Estimated by a model fitted to DFT

estimated r²SCAN+rVV10 run on hexagonal TaS2(0001)/hexagonal Y5Ge3(0001) junction finished: work per unit area to separate the interface into two free surfaces = 2.4 J m⁻²
estimated r²SCAN+rVV10 run on P63/mmc Ti2AlC(0001) on P63/mmc Tm(10-11) finished: work per unit area to separate the interface into two free surfaces = 3.1 J m⁻²
estimated r²SCAN+rVV10 run on interface between Au(001) and Sn-terminated Zr2SnC(0001) (remark: this method has passed no lab check, and failed one on pairs that react) finished: reversible work per unit area to separate the interface into two free surfaces = 2.4 J m⁻²
estimated r²SCAN+rVV10 run on interface between Pt3Sn(111) and Mo-terminated SrMoO3(001) (remark: this method has passed no lab check, and failed one on pairs that react) finished: reversible work per unit area to separate the interface into two free surfaces = 1.9 J m⁻²
estimated r²SCAN+rVV10 run on orthorhombic YSi(001)/orthorhombic CaH2(011) junction (remark: this method failed a lab check: work of separation) finished: work per unit area to separate the interface into two free surfaces = 1.2 J m⁻²
estimated r²SCAN+rVV10 run on P213 PtAl(111) on R3m ZrCl2(0001) (remark: this method failed a lab check: work of separation) finished: work per unit area to separate the interface into two free surfaces = 0.4 J m⁻²
estimated r²SCAN+rVV10 run on hexagonal YB2(10-11)/cubic MgAg(100) junction finished: work per unit area to separate the interface into two free surfaces = 2.1 J m⁻²
estimated r²SCAN+rVV10 run on P4/mmm CuAu(001) on I41md NbAs(001) finished: work per unit area to separate the interface into two free surfaces = 3.8 J m⁻²
estimated r²SCAN+rVV10 run on I4/mcm Ta2Si(101) on P4/nmm PrSF(001) (remark: this method failed a lab check: work of separation) finished: work per unit area to separate the interface into two free surfaces = 1.7 J m⁻²
estimated r²SCAN+rVV10 run on tetragonal TaRu(110)/cubic YNi2(111) junction finished: work per unit area to separate the interface into two free surfaces = 3.8 J m⁻²
estimated r²SCAN+rVV10 run on orthorhombic CsS(011)/orthorhombic BaZnF4(110) junction finished: work per unit area to separate the interface into two free surfaces = 0.5 J m⁻²
estimated r²SCAN+rVV10 run on cubic Mo(110)/tetragonal Pd4Se(100) junction finished: work per unit area to separate the interface into two free surfaces = 4.6 J m⁻²
estimated r²SCAN+rVV10 run on trigonal Ta2C(01-11)/rhombohedral SbI3(01-12) junction (remark: this method failed a lab check: work of separation) finished: work per unit area to separate the interface into two free surfaces = 1.8 J m⁻²
estimated r²SCAN+rVV10 run on interface between Zn(0001) and C49-type TiSi2(010) (remark: this method has passed no lab check, and failed one on pairs that react) finished: reversible work per unit area to separate the interface into two free surfaces = 1.7 J m⁻²
estimated r²SCAN+rVV10 run on rhombohedral Ag3AsS3(11-20)/TiO2(110) (P42/mnm) junction finished: work per unit area to separate the interface into two free surfaces = 0.6 J m⁻²
estimated r²SCAN+rVV10 run on cubic Au(110)/rhombohedral BaTiO3(11-20) junction (remark: this method failed a lab check: work of separation) finished: work per unit area to separate the interface into two free surfaces = 0.9 J m⁻²
estimated r²SCAN+rVV10 run on P6422 TaSi2(10-11) on Fddd RuAl2(101) (remark: this method failed a lab check: work of separation) finished: work per unit area to separate the interface into two free surfaces = 3.3 J m⁻²
estimated r²SCAN+rVV10 run on monoclinic MnPS3(001)/orthorhombic YAlO3(110) junction finished: work per unit area to separate the interface into two free surfaces = 0.4 J m⁻²
estimated r²SCAN+rVV10 run on cubic Li(100)/orthorhombic ScAlN2(010) [wurtzite (10-10)] junction (remark: this method failed a lab check: work of separation) finished: work per unit area to separate the interface into two free surfaces = 1.6 J m⁻²
estimated r²SCAN+rVV10 run on P63/mmc C(0001) on Pnnm In4Se3(100) (remark: this method failed a lab check: work of separation) finished: work per unit area to separate the interface into two free surfaces = 0.3 J m⁻²
estimated r²SCAN+rVV10 run on cubic Nb(111)/hexagonal Sc5Si3(0001) junction finished: work per unit area to separate the interface into two free surfaces = 3.9 J m⁻²
estimated r²SCAN+rVV10 run on P-3m1 Ta2C(01-11) on Pm-3m YPd3(110) finished: work per unit area to separate the interface into two free surfaces = 3.4 J m⁻²
estimated r²SCAN+rVV10 run on Ni(111) on Ti-ended Ti2SnC(0001) (211 MAX structure) (remark: this method has passed no lab check, and failed one on pairs that react) finished: reversible work per unit area to separate the interface into two free surfaces = 5.3 J m⁻²
estimated r²SCAN+rVV10 run on Fd-3m LiGa(110) on Fd-3m LuIr2(110) finished: work per unit area to separate the interface into two free surfaces = 3.2 J m⁻²
estimated r²SCAN+rVV10 run on monoclinic NbTe2(20-1)/trigonal SrMg2N2(0001) junction (remark: this method failed a lab check: work of separation) finished: work per unit area to separate the interface into two free surfaces = 0.7 J m⁻²
estimated r²SCAN+rVV10 run on interface between CuZn(110) and Ta2Si(101) (remark: this method has passed no lab check, and failed one on pairs that react) finished: reversible work per unit area to separate the interface into two free surfaces = 3.5 J m⁻²
estimated r²SCAN+rVV10 run on cubic YZn(110)/tetragonal Nd2O2Te(103) junction (remark: this method failed a lab check: work of separation) finished: work per unit area to separate the interface into two free surfaces = 1.3 J m⁻²
estimated r²SCAN+rVV10 run on Fm-3m HgPo(110) on Fm-3m TaN(100) finished: work per unit area to separate the interface into two free surfaces = 1.6 J m⁻²
estimated r²SCAN+rVV10 run on Fm-3m Au(100) on I-4 Ni3P(110) finished: work per unit area to separate the interface into two free surfaces = 2.6 J m⁻²
estimated r²SCAN+rVV10 run on hexagonal Tc(10-10)/orthorhombic PtSi(100) junction finished: work per unit area to separate the interface into two free surfaces = 3.8 J m⁻²
estimated r²SCAN+rVV10 run on trigonal TiSe2(0001)/cubic GaSb(110) junction (remark: this method failed a lab check: work of separation) finished: work per unit area to separate the interface into two free surfaces = 0.3 J m⁻²
estimated r²SCAN+rVV10 run on orthorhombic CrB(021)/tetragonal MnAl(001) junction finished: work per unit area to separate the interface into two free surfaces = 6.4 J m⁻²